Surrogate-model predictions

surrogate r2SCAN+rVV10 run on Mn5Si3-type Y5Si3(0001)/rhombohedral Al2O3(0001) (remark: this method failed a lab check: work of separation) finished: work of separation = 2.7 J/m²
surrogate r2SCAN+rVV10 run on cubic PtP2(110)/cubic BaZrO3(110) finished: work of separation = 1.43 J/m²
surrogate r2SCAN+rVV10 run on rhombohedral CuRhO2(10-14)/orthorhombic RuSb2(110) finished: work of separation = 1.83 J/m²
surrogate r2SCAN+rVV10 run on orthorhombic CaZrO3(100)/monoclinic Y2Si2O7(110) finished: work of separation = 1.43 J/m²
surrogate r2SCAN+rVV10 run on R-3m RbLuS2(10-11) on I4/mmm BaO2(001) finished: work of separation = 0.34 J/m²
surrogate r2SCAN+rVV10 run on α-MoGe2(001)/trigonal Li2ZrF6(10-11) (remark: this method failed a lab check: work of separation) finished: work of separation = 0.3 J/m²
surrogate r2SCAN+rVV10 run on orthorhombic Ag3Sn(100)/rhombohedral Ti5Al2C3(0001) finished: work of separation = 3.55 J/m²
surrogate r2SCAN+rVV10 run on Pt(001)–V-ended SrVO3(001) interface (remark: this method has passed no lab check, and failed one on pairs that react) finished: work of separation = 1.67 J/m²
surrogate r2SCAN+rVV10 run on Cmcm HfSi2(001) on Fm-3m Al(111) finished: work of separation = 2.2 J/m²
surrogate r2SCAN+rVV10 run on TiSi2(001) (Fddd)/L12 NbRh3(111) finished: work of separation = 5.03 J/m²
surrogate r2SCAN+rVV10 run on P63/mmc Ti2InN(0001) on P42/n Zr3Ge(100) finished: work of separation = 3.61 J/m²
surrogate r2SCAN+rVV10 run on cubic CoGa(110)/rhombohedral Y2C(10-14) finished: work of separation = 2.36 J/m²
surrogate r2SCAN+rVV10 run on F-43m CuI(111)A on R-3m RbSmS2(0001) finished: work of separation = 0.27 J/m²
surrogate r2SCAN+rVV10 run on α-Mg3Sb2(10-11)/InSe(0001) (P-6m2) finished: work of separation = 0.29 J/m²
surrogate r2SCAN+rVV10 run on fcc Au(111)/cubic SrPd2(111) finished: work of separation = 2.16 J/m²
surrogate r2SCAN+rVV10 run on cubic SrS(100)/orthorhombic OsP2(101) finished: work of separation = 0.77 J/m²
surrogate r2SCAN+rVV10 run on β-Mn-type Mo3Al2C(110)/L12 Ni3Si(110) finished: work of separation = 4.92 J/m²
surrogate r2SCAN+rVV10 run on Zr(0001)–zinc blende-type BN(110) interface (remark: this method failed its lab check) finished: work of separation = 2.7 J/m²
surrogate r2SCAN+rVV10 run on hexagonal Mn5Ge3(10-10)/hexagonal Nb5N6(10-10) finished: work of separation = 2.73 J/m²
surrogate r2SCAN+rVV10 run on Im-3m Cs(100) on Fm-3m NaCl(100) (remark: this method failed a lab check: work of separation) finished: work of separation = 0.16 J/m²
surrogate r2SCAN+rVV10 run on TiN(001)–Re-ended ReB2(0001) interface (remark: this method has passed no lab check, and failed one on pairs that react) finished: work of separation = 2.96 J/m²
surrogate r2SCAN+rVV10 run on Pd(111)–CoSi2(110) interface (remark: this method has passed no lab check, and failed one on pairs that react) finished: work of separation = 4.24 J/m²
surrogate r2SCAN+rVV10 run on I4/mcm Nb5Ge3(110) on P2/c InNbO4(010) (remark: this method failed a lab check: work of separation) finished: work of separation = 2.56 J/m²
surrogate r2SCAN+rVV10 run on tetragonal BaNb4O6(001)/TaN(11-20) (P-62m) finished: work of separation = 1.9 J/m²